Estimates, from a fitted model

# ML-estimated formation enthalpy [eV/atom]; ML-estimated thermal conductivity k [W/(cm K)]; ML-estimated incompressibility [GPa]; ML-estimated modulus of rigidity [GPa]
NaRb2Te2 is -1.04 0.0065 17 7.7
CaSiH6 is -0.16 0.0354 39 25
Co0.45Al2.55O4 is -3.20 0.075 220 120
InOI is -1.29 0.0281 33 18
V4Sb3 is -0.25 0.0372 73 43
Co0.93Sr0.07O is -1.39 0.0485 170 66
NaGaI4 (#62) is -0.89 0.0059 12 5.5
Li3SmO4 is -2.48 0.0293 90 53
NaCdBO3 is -2.11 0.0259 80 31
AgCeF4 (#174) is -3.36 0.0130 80 28
TiAgO2 is -2.25 0.0389 140 51
Li4MnO3 is -2.07 0.051 90 54
Mn2EuS4 is -1.37 0.0155 57 31
Ge0.71In0.29 is 0.04 0.165 58 26
Al2O is -1.67 0.324 110 66
Mg2Ag is -0.14 1.01 51 23
Mo5B3 is -0.39 0.405 310 170
AuGe3 is 0.04 0.192 90 28
Tb5Sb3 is -1.14 0.053 69 38
CeNbAgF9 is -3.27 0.0071 44 17
CuCS2 (#14) is 0.00 0.0220 36 17
Sm3B5O12 is -3.28 0.050 160 80
K2As4S11 is -0.41 0.0160 14 8
O6STi2 is -2.55 0.0288 59 38